Approximate values from a learned model for known or invented materials.

ML-DFT-r2SCAN gives a neutral vacant Pt site (VPt) in PtSi2 [P4/mmm, no. 123] (Pt-rich growth conditions) a formation energy E_f of 2.64 eV.
ML-r2SCAN+U gives the (110) surface of TiVSiO6 [P42nm] (from the bulk band edges) a VBM depth below vacuum of 6.97 eV.
ML-DFT-r2SCAN predicts that K3Li2Sm3RhF18 [Pmm2, no. 25] has a static relative permittivity of 8.7.
ML-HSE06+SOC gives the InP0.0625As0.9375/In0.5Al0.5As0.3125P0.6875 interface, strained to InP (001) (remark: this method failed a lab check) a band offset VBM(InAs0.9375P0.0625) − VBM(In0.5Al0.5As0.3125P0.6875) of 0.55 eV.
ML-DFT-r2SCAN predicts that Ba3La(CN2)2F5 [Cm, no. 8] has an electronic dielectric permittivity εel (r2SCAN meta-GGA) of 3.09.
ML-DFT-HSE06 predicts that CsU2O6 [Fd-3m, no. 227] has a predicted VBM–CBM gap of 2.39 eV.
ML-DFT-r2SCAN predicts that InAlP2(110) with a Hf5Ge3 overlayer has an interface energy of 0.31 J/m^2.
ML-DFT-r2SCAN predicts that PuLuB4 [Pmmm, no. 47] has an elastic shear modulus of 160 GPa.
ML-r2SCAN+rVV10 predicts that a (20-21) slab of Cs2PtSn3 [P-62m, no. 189] has an electron work function of 2.74 eV.
ML-DFT-r2SCAN predicts that yttrium in cobalt at 550 K has a Gibbs energy of GB segregation of -1.52 eV.
ML-DFT-r2SCAN predicts that a (10-10) slab of NaBC [P63/mmc, no. 194] (from the bulk band edges) has a VBM depth below vacuum of 2.45 eV.
ML-r2SCAN+rVV10 with HSE06 band edges gives ScAl3(111)/Ba2ZnN2(001) (remark: this method failed a lab check) an n-SBH of 0.68 eV.
ML-DFT-r2SCAN gives In2Th4O11 [P21/c, no. 14] a bulk modulus of 156 GPa.
ML-DFT-r2SCAN gives a (20-3) slab of KCu2Sc3Se6 [C2/m, no. 12] a surface energy per unit area of 0.40 J/m^2.
ML-DFT-r2SCAN predicts that a-AlSiWOx (Al:Si:W = 59:33:8) (remark: a learned potential made the glass) has a static relative permittivity εr of 6.56.
ML-r2SCAN+rVV10 with HSE06 band edges predicts that P vacancy in SrGe2P2 [P63/mmc] (remark: further charges may be stable) has a (-/0) thermodynamic transition level above the valence band edge of 0.08 eV.